Task: estimate the ML-r2SCAN result for MoY$_{2}$O$_{6}$ in P2$_{1}$2$_{1}$2$_{1}$, no. 19.
Answer: average electron effective mass 10.7 mₑ

Task: estimate the ML-r²SCAN+rVV10 result for TaTlFr$_{2}$O$_{4}$ in Imm2, no. 44.
Answer: average electron effective mass 0.90 mₑ